Rough figures, taken from calculations and perturbed at random.

At the approximate PBE0 level, the (2+/3+) thermodynamic transition level above the valence band edge for P at the Si position next to a Si-site vacancy in zircon (ZrSiO₄) (remark: the host may rearrange around P_Si–v_Si(+3); P_Si–v_Si(+3) has rearranged away from the named sites; the host may rearrange around P_Si–v_Si(+2); P_Si–v_Si can rearrange into a lower defect; a lower state of P_Si–v_Si(+2) may be missing; a lower state of P_Si–v_Si(+3) may be missing) is 1.15 eV.
Approximate HSE06 hybrid DFT predicts the metastable (2−/−) thermodynamic transition level below the conduction band edge for Al at the Ti position next to Mg at the Ti position in anatase (TiO₂) to be 2.03 eV.
In the approximate r2SCAN with HSE06 band edges description of crystalline WAlN₂ in contact with a-ZrO₂, with 4.5 O/nm² at the interface (remark: a learned potential made the glass; doubtful), the Schottky barrier height for holes is about 4.11 eV.
Approximate r2SCAN meta-GGA segregation free energy at grain boundaries (ΔF_seg) for gallium in nickel at 450 K: about -0.38 eV.
